Crystal & Space group & Case & Theory & Energy of formation [eV] \\
\hline
LaIrIn$_{4}$ & #51 & neutral vacancy on the Ir sublattice, Ir-rich & ML-r²SCAN & 1.54 \\
ScMgSn & #139 & neutral vacancy on the Sc sublattice, Sc-rich & ML-DFT-LDA & 2.39 \\
Zn$_{2}$Mn$_{3}$YS$_{8}$ & #12 & neutral vacancy on the Zn sublattice, Zn-rich & ML-r²SCAN & 2.49 \\
ZnMgTe$_{2}$ & #115 & neutral vacancy on the Te sublattice, Te-rich & ML-r²SCAN & 3.64 \\
SrCa$_{2}$PbSe$_{4}$ & #123 & neutral vacancy on the Ca sublattice, Ca-rich & ML-r²SCAN & 6.03 \\
K2Zn3Se4 & Ibam & neutral Zn vacancy, Zn-rich & ML-r²SCAN & 2.89 \\
NbMnGe & #189 & neutral vacancy on the Ge sublattice, Ge-rich & ML-r²SCAN & 2.58 \\
Co3Si2 & P-3m1 & neutral Co vacancy, Co-rich & ML-r²SCAN & 1.05 \\
La$_{4}$AuGa$_{3}$ & #139 & neutral vacancy on the Au sublattice, Au-rich & ML-r²SCAN & 1.61 \\
Sr$_{2}$FeZn$_{4}$Au$_{3}$ & #115 & neutral vacancy on the Zn sublattice, Zn-rich & ML-r²SCAN & 0.80 \\
KNa$_{2}$P & #225 & neutral vacancy on the K sublattice, K-rich & ML-r²SCAN & 1.11 \\
YAlB$_{4}$ & #55 & neutral vacancy on the Al sublattice, Al-rich & ML-r²SCAN & 1.11 \\
TeS & P3121 & neutral S vacancy, S-rich & ML-r²SCAN & 0.78 \\
cubic perovskite lanthanum indium oxide & - & neutral vacancy on the In sublattice, In-rich & ML-r²SCAN & 6.82 \\
Sc$_{5}$RhSe$_{8}$ & #71 & neutral vacancy on the Rh sublattice, Rh-rich & ML-r²SCAN & 0.00 \\
Eu$_{3}$Si$_{2}$O$_{7}$ & #167 & neutral vacancy on the O sublattice, O-rich & ML-r²SCAN & 6.09 \\
TbPtCd$_{2}$ & #63 & neutral vacancy on the Tb sublattice, Tb-rich & ML-r²SCAN & 3.36 \\
Sc2Mg3 & P63/mmc & neutral Sc vacancy, Sc-rich & ML-r²SCAN & 1.63 \\
FePaGe$_{2}$O$_{8}$ & #119 & neutral vacancy on the Fe sublattice, Fe-rich & ML-r²SCAN & 8.57 \\
thiospinel magnesium thiochromite & - & neutral vacancy on the S sublattice, S-rich & ML-HSE & 3.73 \\
ZrTi$_{3}$N$_{3}$ & #160 & neutral vacancy on the N sublattice, N-rich & ML-r²SCAN & 3.59 \\
Th2N & Fd-3m & neutral Th vacancy, Th-rich & ML-r²SCAN & 2.22 \\
Mn$_{3}$Cr$_{2}$Ge$_{3}$O$_{12}$ & #230 & neutral vacancy on the O sublattice, O-rich & ML-r2SCAN+U & 3.98 \\
Rh9Si & Pmmm & neutral Rh vacancy, Rh-rich & ML-r²SCAN & 1.19 \\
InCu$_{3}$S$_{4}$ & #121 & neutral vacancy on the S sublattice, S-rich & ML-r²SCAN & 1.42 \\
Sc(OH)3 & R-3 & neutral O vacancy, O-rich & ML-r²SCAN & 4.40 \\
LaKTe$_{2}$ & #10 & neutral vacancy on the K sublattice, K-rich & ML-r2SCAN+rVV10 & 3.40 \\
Lu$_{2}$CuO$_{4}$ & #139 & neutral vacancy on the Lu sublattice, Lu-rich & ML-r²SCAN & 12.34 \\
Th$_{3}$B$_{2}$N$_{3}$ & #65 & neutral vacancy on the N sublattice, N-rich & ML-r²SCAN & 3.66 \\
La$_{2}$UBi$_{4}$O$_{12}$ & #148 & neutral vacancy on the O sublattice, O-rich & ML-r²SCAN & 3.26 \\
Ba$_{2}$HfS$_{5}$ & #3 & neutral vacancy on the S sublattice, S-rich & ML-r2SCAN+rVV10 & 0.43 \\
Sr3P2 & Ia-3 & neutral Sr vacancy, Sr-rich & ML-r²SCAN & 4.68 \\